According to an ML model of the study of a defect (r2SCAN+rVV10, against HSE06's band edges), a gold-on-aluminum substitution in KAlTeS (Cc) (remark: further charges may be stable) has a formation energy of the defect with the Fermi level at mid-gap, under growth conditions that favour it of 1.57 eV.